These calculated values have been blurred a little, so none is exact

Q: What does approximate HSE06 give for C substituting for N immediately neighbouring B on the Al sublattice in wurtzite AlN?
A: The Fermi-level-dependent binding energy at the conduction band's bottom is 0.6 eV.

Q: What does approximate HSE06 give for a complex of magnesium substituting for hafnium and scandium substituting for hafnium in monoclinic HfO2 (remark: the host may rearrange around Mg_Hf–Sc_Hf(+1))?
A: The ε(+1/0) − E_V is 0.38 eV.

Task: estimate the approximate HSE06 result for the 1NN complex of Cu at an interstitial site with the Ga_Al substitutional defect in α-Al2O3 (remark: the host may rearrange around Ga_Al–Cu_i(-1); the host may rearrange around Cu_i(-1)).
Answer: complex binding energy, Ga_Al(0) + Cu_i(-1) → Ga_Al–Cu_i(-1) 1.66 eV

Task: estimate the approximate HSE06 result for La on Zr's site next to a vacancy of O in monoclinic ZrO2 [P21/c].
Answer: binding energy associated with La_Zr(-1) + v_O(-1) → La_Zr–v_O(-2) -0.06 eV

Task: estimate the approximate HSE06 result for the O vacancy with the Al-on-Si substitution as its nearest neighbour in zircon, ZrSiO4.
Answer: 0/-1 thermodynamic level below the CBM 2.54 eV

Q: What does approximate HSE06 give for the V_C-V_C pair in 3C-SiC [F-43m]?
A: The transition level for +1/0 relative to the VBM is 1.92 eV.

Task: estimate the approximate HSE06 result for the nearest-neighbour configuration of N occupying one O site and a single F atom replacing O in hafnon, HfSiO4 (remark: the host may rearrange around F_O–N_O(-2)).
Answer: 0/-2 ionization level above the VBM 5.63 eV

Q: What does approximate HSE06 give for a Si atom occupying a Ga site paired with Zn on the Ga site in InGaZnO4 [P2/m] (an ordered alloy)?
A: The binding energy (positive if they attract) (between neutral defects) is 2.89 eV.